Estimates for ideal, clean interfaces

Task: estimate the ML-r2SCAN+rVV10 result for orthorhombic Nb₂B₃ (010) on fluorite-type PtIn₂ (110).
Answer: work of separation 3.06 J m-2

Task: estimate the ML-r2SCAN+rVV10 result for cubic Ba₃SnO (100) on scheelite-type SrZnF₄ (001) (remark: this method failed a lab check: work of separation).
Answer: work of separation 1.13 J m-2

Task: estimate the ML-r2SCAN+rVV10 result for bcc Cr (111) on α2-Ti₃Al (101̄0).
Answer: work of separation 3.69 J m-2

Q: What does ML-r2SCAN+rVV10 give for cubic YPd₃ (110) on fcc Rh (110)?
A: The work of separation is 3.72 J m-2.